According to ML-r2SCAN meta-GGA, monoclinic H$_2$NaVO$_4$ (#11) has a bulk modulus of 39.8 GPa.
According to ML-r2SCAN meta-GGA, orthorhombic Ti$_3$Y$_2$SO$_{12}$ (#63) has a bulk modulus of 168 GPa.
According to ML-r2SCAN meta-GGA, tetragonal CuV (#123) has a bulk modulus of 149 GPa.
At the ML-r2SCAN meta-GGA level, Ba8Sb7AsPb8 (P4/nmm) shows a bulk modulus of 34.1 GPa.
According to ML-r2SCAN meta-GGA, SrCe7Zn7BiC8 (Cmmm) has a bulk modulus of 72 GPa.
According to ML-r2SCAN meta-GGA, triclinic CuY$_2$ThO$_6$ (#1) has a bulk modulus of 136 GPa.
According to ML-r2SCAN+rVV10, triclinic C$_{12}$H$_{20}$ (#2) has a bulk modulus of 12.4 GPa.
According to ML-r2SCAN meta-GGA, rhombohedral TlCo$_2$Fe$_6$LaSb$_{24}$ (#148) has a bulk modulus of 88 GPa.
According to ML-r2SCAN meta-GGA, Y3V7Ga2 (R-3m) has a bulk modulus of 85 GPa.
At the ML-r2SCAN meta-GGA level, BaZnSbTe4 (I4/mcm) shows a bulk modulus of 29.7 GPa.
According to ML-r2SCAN meta-GGA, monoclinic Zn$_2$Al$_3$Ca$_2$ (#12) has a bulk modulus of 55 GPa.
According to ML-r2SCAN+rVV10, orthorhombic ReHgNaO$_4$ (#63) has a bulk modulus of 31.5 GPa.